Approximate values from a learned model for materials that may not exist (not first-principles results)

At the ML-r²SCAN+rVV10 level, MnGe2Se4 [R-3m] shows an enthalpy of formation of -0.42 eV atom⁻¹.
At the ML-PBE0 level, La2GaAlO6 [R-3] shows an enthalpy of formation of -3.16 eV atom⁻¹.